Estimates for ideal, clean interfaces

{"compound": "film of orthorhombic TiSi(110) on orthorhombic ZrGe2(001)", "method": "ML-r²SCAN+rVV10", "ideal work of separation (W_sep) [J/m2]": 2.1}
{"compound": "film of tetragonal Ba2SnO4(001) on hexagonal CuAlO2(10-10)", "method": "ML-r²SCAN+rVV10", "ideal work of separation (W_sep) [J/m2]": 0.5}
{"compound": "film of orthorhombic PtGe2(010) on rhombohedral CuAlO2(11-20)", "method": "ML-r²SCAN+rVV10", "remark": "this method failed a lab check: work of separation", "ideal work of separation (W_sep) [J/m2]": 1}
{"compound": "film of orthorhombic Sc2S3(001) on cubic La2Hf2O7(110)", "method": "ML-r²SCAN+rVV10", "ideal work of separation (W_sep) [J/m2]": 0.9}
{"compound": "P6/mmm BaAg5(0001) on P63/mmc BaAgSb(0001)", "method": "ML-r²SCAN+rVV10", "remark": "this method failed a lab check: work of separation", "ideal work of separation (W_sep) [J/m2]": 0.8}
{"compound": "film of tetragonal HfH2(112) on orthorhombic BiInO3(010)", "method": "ML-r²SCAN+rVV10", "remark": "this method failed a lab check: work of separation", "ideal work of separation (W_sep) [J/m2]": 2.6}
{"compound": "NiAl(110) deposited on LiYF4(112) (scheelite structure)", "method": "ML-r²SCAN+rVV10", "remark": "this method failed a lab check: a work of adhesion's change between two substrates", "separation work [J/m2]": 0.5}
{"compound": "Pb(001) deposited on Li2O(111) (antifluorite structure)", "method": "ML-r²SCAN+rVV10", "remark": "this method failed a lab check: a work of adhesion's change between two substrates", "separation work [J/m2]": 0.3}
{"compound": "film of cubic Ni(100) on cubic LaSb(100)", "method": "ML-r²SCAN+rVV10", "ideal work of separation (W_sep) [J/m2]": 2.4}
{"compound": "film of cubic La(111) on tetragonal CuAu(101)", "method": "ML-r²SCAN+rVV10", "ideal work of separation (W_sep) [J/m2]": 2.8}
{"compound": "I4/mmm Hf3Te2(001) on R-3c LaAlO3(01-12)", "method": "ML-r²SCAN+rVV10", "remark": "this method failed a lab check: work of separation", "ideal work of separation (W_sep) [J/m2]": 0.4}
{"compound": "film of cubic Ge(100) on orthorhombic SrHfO3(001)", "method": "ML-r²SCAN+rVV10", "ideal work of separation (W_sep) [J/m2]": 1.3}
{"compound": "film of tetragonal Ti5Si4(001) on cubic ThP(100)", "method": "ML-r²SCAN+rVV10", "ideal work of separation (W_sep) [J/m2]": 1.9}
{"compound": "film of hexagonal La(0001) on hexagonal TiB2(0001)", "method": "ML-r²SCAN+rVV10", "ideal work of separation (W_sep) [J/m2]": 4.2}
{"compound": "Fm-3m VN(100) on C2/m AlNbO4(001)", "method": "ML-r²SCAN+rVV10", "remark": "this method failed a lab check: work of separation", "ideal work of separation (W_sep) [J/m2]": 1}
{"compound": "film of rhombohedral CaSnO3(01-12) on rhombohedral RbSmO2(0001)", "method": "ML-r²SCAN+rVV10", "ideal work of separation (W_sep) [J/m2]": 0.3}
{"compound": "film of cubic V3Si(100) on tetragonal Mo5Si3(110)", "method": "ML-r²SCAN+rVV10", "ideal work of separation (W_sep) [J/m2]": 4.4}
{"compound": "film of hexagonal La(0001) on trigonal SnSe2(0001)", "method": "ML-r²SCAN+rVV10", "remark": "this method failed a lab check: work of separation", "ideal work of separation (W_sep) [J/m2]": 3}
{"compound": "film of hexagonal Nb4AlC3(0001) on cubic ScNi2(111)", "method": "ML-r²SCAN+rVV10", "ideal work of separation (W_sep) [J/m2]": 4.5}
{"compound": "film of tetragonal Zr3Ge(100) on hexagonal Zr(0001)", "method": "ML-r²SCAN+rVV10", "ideal work of separation (W_sep) [J/m2]": 3.3}
{"compound": "film of orthorhombic Zn2PN3(100) on tetragonal KAgO(101)", "method": "ML-r²SCAN+rVV10", "ideal work of separation (W_sep) [J/m2]": 0.9}
{"compound": "film of cubic LaRh2(110) on cubic ErMg(110)", "method": "ML-r²SCAN+rVV10", "ideal work of separation (W_sep) [J/m2]": 3.2}
{"compound": "film of orthorhombic CaAg(001) on rhombohedral Bi2Se3(0001)", "method": "ML-r²SCAN+rVV10", "remark": "this method failed a lab check: work of separation", "ideal work of separation (W_sep) [J/m2]": 1.5}
{"compound": "Im-3m Nb(111) on Pm-3m PrHg(111)", "method": "ML-r²SCAN+rVV10", "ideal work of separation (W_sep) [J/m2]": 2.6}